Estimated by a model fitted to DFT

interface between Ba(110) and Ti5Si3(10−10) by ML-r2SCAN+rVV10 (remark: this method has passed no lab check, and failed one on pairs that react) → work of separation 1.9 J/m^2
cation-ordered rock-salt Li3NbO4(110)/cubic HfO2(110) interface by ML-r2SCAN+rVV10 → work of separation 1.1 J/m^2
Pnma Co2Si(001) on Pm-3m K3OI(100) by ML-r2SCAN+rVV10 (remark: this method failed a lab check: work of separation) → work of separation 1.8 J/m^2
orthorhombic Pd7Se4(010)/hexagonal CdSe(10-10) interface by ML-r2SCAN+rVV10 (remark: this method failed a lab check: work of separation) → work of separation 1 J/m^2
cubic ZrRh3(110)/cubic VN(100) interface by ML-r2SCAN+rVV10 → work of separation 3.1 J/m^2
orthorhombic Sr2SnS4(100)/cubic CsF(110) interface by ML-r2SCAN+rVV10 → work of separation 0.7 J/m^2
hexagonal HfB2(11-20)/cubic Fe(100) interface by ML-r2SCAN+rVV10 → work of separation 4.5 J/m^2
orthorhombic SrNbO3(010)/orthorhombic InGaN2(100) [wurtzite (11-20)] interface by ML-r2SCAN+rVV10 (remark: this method failed a lab check: work of separation) → work of separation 2.7 J/m^2
C49 ZrSi2(001)/antifluorite Na2O(110) interface by ML-r2SCAN+rVV10 (remark: this method failed a lab check: work of separation) → work of separation 1.3 J/m^2
tetragonal CoGa3(001)/tetragonal Ba2ZrO4(001) interface by ML-r2SCAN+rVV10 (remark: this method failed a lab check: work of separation) → work of separation 1.3 J/m^2
Fm-3m Cu(111) on P63/mmc AgCoO2(0001) by ML-r2SCAN+rVV10 (remark: this method failed a lab check: work of separation) → work of separation 2.4 J/m^2
rhombohedral TlSbTe2(0001)/monoclinic Zn2V2O7(110) interface by ML-r2SCAN+rVV10 → work of separation 0.3 J/m^2
orthorhombic CrB(111)/cubic RbBr(100) interface by ML-r2SCAN+rVV10 (remark: this method failed a lab check: work of separation) → work of separation 0.4 J/m^2
cubic Ca(100)/β-NaN3(01-12) interface by ML-r2SCAN+rVV10 (remark: this method failed a lab check: work of separation) → work of separation 0.6 J/m^2
rock-salt KF(100)/cubic FeS2(100) interface by ML-r2SCAN+rVV10 → work of separation 0.3 J/m^2
tetragonal Hf2Si(101)/rock-salt PaAs(100) interface by ML-r2SCAN+rVV10 → work of separation 2.5 J/m^2
interface between NiAl(110) and Ti-ended Ti2SnC(0001) by ML-r2SCAN+rVV10 (remark: this method has passed no lab check, and failed one on pairs that react) → work of separation 4.1 J/m^2
rhombohedral PdCoO2(01-12)/orthorhombic MgB7(010) interface by ML-r2SCAN+rVV10 (remark: this method failed a lab check: work of separation) → work of separation 2.5 J/m^2
α-V3S(101)/trigonal Ti3O(10-10) interface by ML-r2SCAN+rVV10 → work of separation 3.7 J/m^2
interface between Be(0001) and NaTaO3(120) by ML-r2SCAN+rVV10 (remark: this method failed a lab check: a work of adhesion's change between two substrates) → work of separation 0.7 J/m^2
cubic TmAu(111)/trigonal MgBe2N2(0001) interface by ML-r2SCAN+rVV10 (remark: this method failed a lab check: work of separation) → work of separation 1.3 J/m^2
interface between Nb(110) and WC-ended W2C(110) by ML-r2SCAN+rVV10 (remark: this method has passed no lab check, and failed one on pairs that react) → work of separation 4.9 J/m^2
cubic Nb3Sn(100)/orthorhombic Ag2BaSnSe4(001) interface by ML-r2SCAN+rVV10 (remark: this method failed a lab check: work of separation) → work of separation 2.3 J/m^2
rutile IrO2(101)/orthorhombic FeB(001) interface by ML-r2SCAN+rVV10 → work of separation 3.3 J/m^2
orthorhombic Ru2Si(001)/tetragonal La2O2Te(102) interface by ML-r2SCAN+rVV10 (remark: this method failed a lab check: work of separation) → work of separation 1.2 J/m^2
Cmcm AgCuS(100) on P3121 Se(10-10) by ML-r2SCAN+rVV10 → work of separation 0.3 J/m^2
cubic Ir(100)/cubic LaPd3(111) interface by ML-r2SCAN+rVV10 → work of separation 3.7 J/m^2
Fm-3m Ir(110) on R-3m Ba3V2O8(01-12) by ML-r2SCAN+rVV10 (remark: this method failed a lab check: work of separation) → work of separation 1.1 J/m^2
B2 TbMg(110)/trigonal ZrS2(0001) interface by ML-r2SCAN+rVV10 (remark: this method failed a lab check: work of separation) → work of separation 2 J/m^2
L12 CuAu3(110)/orthorhombic GeS(100) interface by ML-r2SCAN+rVV10 (remark: this method failed a lab check: work of separation) → work of separation 1.1 J/m^2
I41/amd Sn(101) on I4/mmm HfH2(101) by ML-r2SCAN+rVV10 → work of separation 1.8 J/m^2
orthorhombic Pd3S(111)/fcc Pt(111) interface by ML-r2SCAN+rVV10 → work of separation 3.1 J/m^2